ML estimates for materials that may not exist (not first-principles results).

La2Cu2O2TeGe (P4mm) was studied in ML-r²SCAN, where its hole density-of-states effective mass equals 1.91 m_0.
Within ML-r²SCAN, Y3Tm2ScCo6Ni3 (P42/mmc) is found to have an ε′(633 nm) of -0.5.
Within ML-r2SCAN+rVV10, Ir2MoO7 (Pmmm, orthorhombic) is found to have an energy change from FM to the most stable non-FM ordering of -2 meV per magnetic atom.
SiTeS (P21/c, monoclinic) was studied in ML-r2SCAN+rVV10, where its phonon free energy at 298 K equals -11 meV/atom.
Within ML-r2SCAN shifted to the HSE06 gap, PbGdAlO4 (I4mm, tetragonal) is found to have an ordinary refractive index at 589 nm of 2.33.
Within ML-r²SCAN, Na2ZnTe2 (P-3m1, trigonal) is found to have an atomic volume of 29.2 Å3/atom.
Within ML-r²SCAN, LaFe3O6 (C2/c, monoclinic) is found to have a hole Fröhlich parameter αh of 3.8.
Fe on Zn's site in AgZn2AlTe4 (I-42m) (in the growth that favours it most) was studied in ML-r2SCAN+rVV10 with HSE06 band edges (remark: further charges may be stable), where its formation energy at the VBM for charge state +1 equals 0.08 eV.
LaAu4InAl2 (R-3m, rhombohedral) was studied in ML-r²SCAN, where its mean ε2 over 800–2500 nm (interband only, no Drude term) equals 40.8.
Cs2MgSnTe4 (I-42m, tetragonal) was studied in ML-r2SCAN and r2SCAN+rVV10, where its normal-incidence reflectance below the band gap equals 0.163.
Within ML-r²SCAN, AgBiTeF2 (Cmcm, orthorhombic) is found to have an effective mass of the electron polaron of 0.78 m_0.
Na10O3Cl4 (I4/mmm, tetragonal) (calculated at 300 K) was studied in ML-r²SCAN, where its phonon frequency at which cumulative κ_lat reaches 90% of the total equals 292 cm^-1.
CsRu(CN)3 (Fm-3m, cubic) was studied in ML-r2SCAN + SOC, where its r2SCAN-calculated gap including spin-orbit effects equals 3.31 eV.
Mg4N2HBr (R-3m) was studied in ML-r²SCAN, where its phonon free energy at 298 K equals 48 meV/atom.
SiAsP3Se6S2 (C222, orthorhombic) was studied in ML-r2SCAN+rVV10, where its average phonon frequency ⟨ω⟩ equals 224 cm^-1.
MgCuTi2As4 (I-4) was studied in ML-r²SCAN, where its solar absorptance αs (opaque) equals 53.7 %.
Al2GeSi (Cm, monoclinic) was studied in ML-r²SCAN, where its solar absorptance αs (opaque) equals 49.5 %.
Within ML-r²SCAN, Zn6AgAl (I4/mmm, tetragonal) is found to have a minimum Drude plasma frequency over polarization directions of 8.33 eV.
Within ML-r2SCAN shifted to the HSE06 gap + SOC, Bi2Se2S (Pnma) is found to have a photon energy hν at the 10 per micron onset of direct absorption of 1.54 eV.
La5Mn4Si2B2 (Cc, monoclinic) was studied in ML-r²SCAN, where its imaginary dielectric function ε2 (interband only) at 1.5 eV equals 23.4.
La3Bi5O12 (Fmm2, orthorhombic) was studied in ML-r²SCAN, where its mass density equals 7.77 g/cm^3.
Within ML-r²SCAN, Zr4RhZn3 (Pmm2, orthorhombic) is found to have an unscreened free-electron (Drude) plasma energy of 2.78 eV.
Within ML-r²SCAN, YZrNi2Si4 (Amm2) is found to have a mean ε2 over 800–2500 nm (interband only, no Drude term) of 28.4.
MgPdAu6 (C2/m) was studied in ML-r²SCAN, where its imaginary dielectric function ε2 (interband only) at 3 eV equals 8.5.